Within ML-HSE06, an I-on-Se substitution (I_Se) in indium(II) selenide (No. 160) (remark: further charges may be stable) is found to have a transition level ε(+/0) measured from the VBM of 1.18 eV. Within ML-r2SCAN+rVV10 with HSE06 band edges, the IrTe2–single-layer α-In2Se3 (octahedral In down) interface (remark: this method failed a lab check) is found to have a φ_Bn of -0.16 eV. Calcium dissolved at low concentration in chromium metal (No. 229) was studied in ML-r2SCAN, where its dissolution energy from the elemental solute equals 3.74 eV. Within ML-r2SCAN, the (101) surface of caesium bromate (No. 62) (from the bulk band edges) is found to have an ionization potential (IP) of 6.46 eV. Within ML-r2SCAN, the (11-20) surface of HgNi8K3 (No. 194) is found to have a surface energy of 0.65 J/m^2. Within ML-r2SCAN+rVV10, a B6P(10-11)/PbF4(001) junction (remark: this method failed a lab check) is found to have a work per unit area to separate the interface into two free surfaces of 4.37 J/m^2. HfZrMn8Si8Ge8 (I4/mmm) was studied in ML-r2SCAN, where its predicted VBM–CBM gap equals 0.00 eV. Within ML-r2SCAN+rVV10, Al2AgNaTe4 (No. 7) is found to have a shear elastic modulus of 11.3 GPa.